Surrogate-model predictions

Compound  Functional  Remark  Work of separation [J/m²]
Ga(010) coating on HfO2(111) (baddeleyite type)  surrogate r²SCAN+rVV10  this method failed a lab check: a work of adhesion's change between two substrates  0.67
Be(0001) coating on N-terminated δ-MoN-type MoN(11−20)  surrogate r²SCAN+rVV10  this method has passed no lab check, and failed one on pairs that react  2.45
cubic RuAl(100)/wurtzite-stannite Cu2ZnSiS4(010)  surrogate r²SCAN+rVV10  this method failed a lab check: work of separation  2.4
cubic ScS(100)/cubic GaN(100)  surrogate r²SCAN+rVV10  this method failed a lab check: work of separation  3.17
cubic Rb2PbCl6(111)/cubic BeSe(111)A  surrogate r²SCAN+rVV10  -  1.04
tetragonal Ti5Si4(001)/cubic ZrRu(100)  surrogate r²SCAN+rVV10  -  4.87
P-3m1 La2O2S(0001) on P63mc PbI2(0001)  surrogate r²SCAN+rVV10  -  0.21
bcc Mo(111)/hexagonal YB2(11-20)  surrogate r²SCAN+rVV10  -  3.69
tetragonal Nb5Se4(110)/trigonal Li2CeP2(0001)  surrogate r²SCAN+rVV10  this method failed a lab check: work of separation  0.58
face-centered cubic Ni(110)/tetragonal BiOI(001)  surrogate r²SCAN+rVV10  this method failed a lab check: work of separation  0.9
NiAl(110) coating on ruthenium diboride-type OsB2(210)  surrogate r²SCAN+rVV10  this method has passed no lab check, and failed one on pairs that react  3.18